Estimated by a model fitted to DFT

formula; space group; system; method; migration barrier [eV]
4H-silicon carbide; P6₃mc; diffusion of the Re_{Si}-V_{Si} complex, 2+ charge state; ML-estimated r²SCAN; 5.07
θ-alumina; C2/m; Sn hopping between interstitial positions, 2+ charge state; ML-r²SCAN; 1.2
zinc-blende gallium antimonide; F4̄3m; diffusion of the Nb_{Ga}-V_{Ga} complex, neutral charge state; ML-r²SCAN; 1.72
fcc gold; Fm3̄m; diffusion of the P_{Au}-V_{Au} complex; ML-predicted r²SCAN; 0.25
rutile germanium dioxide; P4₂/mnm; I hopping between interstitial positions, 3+ charge state; ML-estimated r²SCAN; 1.58
rock-salt tantalum carbide; Fm3̄m; vacancy-mediated vanadium diffusion on the C sublattice; ML-estimated r²SCAN; 3.82
zinc-blende gallium arsenide; F4̄3m; diffusion of the Fe_{Ga}-V_{Ga} complex, 3- charge state; ML-estimated r²SCAN; 1.93
wurtzite aluminum nitride; P6₃mc; Ru hopping between interstitial positions, neutral charge state; estimated r²SCAN; 1.58